# ML estimates for real and hypothetical materials (not first-principles results)

Calculations on In₃Te₂C₆S (Cm) with ML-GW (G0W0 from r2SCAN) yield an estimated band gap of 0.41 eV.
With ML-r2SCAN with HSE06 band edges, we obtain for the Mn_Ti defect in (H₃O)₂TiF₆ (P4₁2₁2) (under the most favorable growth conditions for the defect) (remark: further charges may be stable) an E_form (EF at midgap) of 0.29 eV.
With ML-r2SCAN+rVV10, we obtain for the F–Te antisite pair in FTe₂ (R3m) (charge: 0) a swap energy ΔE_swap for two nearby atoms of 0.97 eV.
Calculations on 2L-BaAsSe₃ with ML-r2SCAN+rVV10 (remark: this method failed a lab check) yield a W_sep of 0.283 J m-2.
Calculations on a (1 0 0)-oriented GeSe₃ surface (C2/m) with ML-r2SCAN+rVV10 yield a specific surface energy of 0.16 J m-2.
With ML-r2SCAN meta-GGA, we obtain for La₂Ti₄PbO₁₃ (lanthanum titanium lead oxide) (P2₁/c) a static εr of 44.7.
With ML-r2SCAN meta-GGA, we obtain for Li₄CrO₅ (lithium chromium oxide) (P1̄) an ε∞ of 5.06.
With ML-r2SCAN meta-GGA, we obtain for the (2 2 1) face of CsAuC₂ (cesium gold carbide) (P4/mmm) an E_vac − E_VBM of 3.86 eV.
With ML-HSE06 hybrid DFT, we obtain for Na₁₅RhSi₁₆O₁₆N₁₆ (P1) an estimated band gap of 3.16 eV.
Calculations on the interface of GaAs with Al₀.₈₇₅Ga₀.₁₂₅As₀.₉₃₇₅P₀.₀₆₂₅, coherently strained to (001)-oriented In₀.₉₃₇₅Al₀.₀₆₂₅P with ML-HSE06 + SOC (remark: this method failed a lab check) yield a CBO (second layer relative to the first layer) of 0.35 eV.
With ML-r2SCAN+rVV10 with HSE06 band edges, we obtain for Pm-3m NbIr3(100) on I-42d ZnSnAs2(110) (remark: this method failed a lab check) a Schottky barrier to the conduction band of 0.10 eV.
Calculations on Ti₃Nb deposited on ZrO₂ with ML-r2SCAN meta-GGA (remark: a learned potential made the glass; this method failed a lab check) yield an effective workfunction Φ_eff of 3.78 eV.
Calculations on melt-quenched amorphous nickel-silicon-nitrogen-hydrogen (43 at.% Ni, 39 at.% Si, 13 at.% N and 5 at.% H, density 2.191 g/cm³) with ML-r2SCAN+rVV10 (remark: a learned potential made the glass) yield a Young modulus of 137 GPa.
With ML-r2SCAN+U+rVV10 and HSE06, we obtain for NH₄Cu(HCO₂)Cl₂ (C2/c) a static εr of 5.92.
With ML-r2SCAN+rVV10, we obtain for Mg(0001) bonded to A-type sesquioxide-structured La₂O₃(0001) (remark: this method failed a lab check) an ideal work of separation of 0.72 J m-2.
With ML-r2SCAN+rVV10 with HSE06 band edges, we obtain for a film of trigonal Cs₂PtC₂(101̄0) on tetragonal AgIn₅Se₈(001) a VBO (film relative to the substrate) of 1.67 eV.
With ML-r2SCAN, quasi-harmonic to first order, we obtain for intermetallic NiCo (Pm3̄m) an αV/3 at room temperature (r2SCAN) of 10.8 ppm/K.
Calculations on the TiSe₂–PbI₂ monolayer interface with ML-r2SCAN+rVV10 yield a rigid work of separation of 0.20 J m-2.
With ML-r2SCAN+U and HSE06, we obtain for FeZrF₇ (iron zirconium fluoride) (P4₂/n) an ε∞ of 2.55.
Calculations on SrGe₄B₃W₈ (R3̄) with ML-r2SCAN meta-GGA yield an ωp of 2.63 eV.
With ML-r2SCAN meta-GGA, we obtain for the V_Nd⁰ defect in Nd₄SnBiSb₇Pd₇ (R3m) (in the neodymium-rich limit) a formation enthalpy of 4.32 eV.
With ML-r2SCAN+D3, we obtain for amorphous As20Ge19Si9Te52 (remark: a learned potential made the glass) a formation energy per atom of 0.07 eV atom⁻¹.
With ML-r2SCAN+rVV10, we obtain for GeS₂ (Pca2₁) (remark: without LO-TO splitting) a highest optical phonon frequency at Γ of 447 cm⁻¹.
With ML-r2SCAN meta-GGA, we obtain for Sc₅Pb₃ deposited on GaAs(001) an areal energy density of the interface of -0.92 J m-2.